Predictions of a model fitted to DFT for real and hypothetical materials:

ML-r²SCAN+U+rVV10 run on copper(II) hydrogen sulfate [No. 14], (010) surface finished: surface energy = 0.3 J m-2
ML-DFT-r2SCAN run on Ag2Te2Se [P-1], (011) surface finished: surface energy = 0.2 J m-2
ML-DFT-r2SCAN run on TmGa2Ag3Au [No. 11], (11-1) surface finished: surface energy = 1.0 J m-2
ML-r²SCAN+D4 run on BaY2Mg2C3 [No. 139], (116) surface finished: surface energy = 0.8 J m-2